A fitted model's guesses for possibly hypothetical materials (not first-principles results)

Ba7In42Bi29 [P-6m2] / ML-r²SCAN / universal anisotropy index (5G_V/GR + KV/KR − 6): 0.40
ordered Zr3Al2.5In2.5Cu [P-62m] / ML-r²SCAN / universal anisotropy index (5G_V/GR + KV/KR − 6): 0.51
LaPtS [P6_3/mmc] / ML-r²SCAN / universal anisotropy index (5G_V/GR + KV/KR − 6): 0.39
Ti2RuP2 [P63/mmc] / ML-r²SCAN / universal anisotropy index (5G_V/GR + KV/KR − 6): 1.15
Hf6Sn2As [P-62m] / ML-r²SCAN / universal anisotropy index (5G_V/GR + KV/KR − 6): 0.43
CaLa2Mg3 [P4/mmm] / ML-r²SCAN / universal anisotropy index (5G_V/GR + KV/KR − 6): 2.84
Si(OH3)2F4 [P21/c] / ML-r²SCAN+rVV10 / universal anisotropy index (5G_V/GR + KV/KR − 6): 1.82
As2O5 [Fdd2] / ML-r²SCAN+rVV10 / universal anisotropy index (5G_V/GR + KV/KR − 6): 3.9